monoclinic Ba2O6UZr (C2/c) by ML-r2SCAN+U and HSE06 → static dielectric constant ε_0 26.8
cubic Ga5Nd3O12 (Ia-3d) by ML-r2SCANh → static dielectric constant ε_0 12.3
tetragonal S4Si7 (I-42m) by ML-r2SCAN and r2SCAN+rVV10 → static dielectric constant ε_0 9.6
Li2BeSiO4 (I-42m) by ML-r2SCAN and r2SCAN+rVV10 → static dielectric constant ε_0 6.30